Every entry in this file is a machine-learned estimate of what the listed functional would return, not a calculated or measured result. Some random noise has been added.

For the work of separation for the Al(111)/TiSi2(010) (C49 structure) interface with 9.6 S atoms per square nanometre (remark: not checked against measurements), the estimated r2SCAN value is 0.76 J/m2.
The estimated r2SCAN+rVV10 data give the separation energy per unit area (after relaxation, impurity kept on the side that minimizes the energy) for Sn(100) on ruthenium diboride-type RuB2(210) with 1.1e15 atoms/cm² of Cr where the two meet (remark: this method has passed no lab check, and failed one on pairs that react) as 2.9 J/m2.
The estimated r2SCAN+rVV10 number for the separation energy per unit area (after relaxation, impurity kept on the side that minimizes the energy) of the Ag(111)/Mo-ended CuAl2-type Mo2B(001) stack with 6.5 atoms of Mg per square nanometre between the layers (remark: this method has passed no lab check, and failed one on pairs that react) is about 2.65 J/m2.
For a system consisting of an interface holding 3.6 atoms of O per square nanometre between Cd(0001) and Ti2N(110) (anti-rutile structure) (remark: not checked against measurements), the estimated r2SCAN relaxed work of separation (cost per unit area of detaching the film, with the impurity on the more favourable face) is 1.35 J/m².
Modelling Al(111) in contact with Zr-ended aluminium diboride-type ZrB2(0001) across an interface containing B at an areal density of 9.9 nm^-2 (remark: not checked against measurements) with estimated r2SCAN, one finds that the relaxed work of separation is about 3.74 J/m2.
Estimated r2SCAN predicts the relaxed work of separation (cost per unit area of detaching the film, with the impurity on the more favourable face) for Bi(0001) on MgB-ended MgB2(10-14) (aluminium diboride structure) with Mn at 7.8 atoms per nm² trapped beneath the film (remark: not checked against measurements) to be 1.33 J/m2.
In the estimated r2SCAN+rVV10 description of the Pt(111)/wurtzite-type ZnO(11-20) junction incorporating 12.6 atoms of F per square nanometre (remark: this method failed a lab check: a work of adhesion's change between two substrates), the relaxed work of separation (cost per unit area of detaching the film, with the impurity on the more favourable face) is 1.5 J/m2.
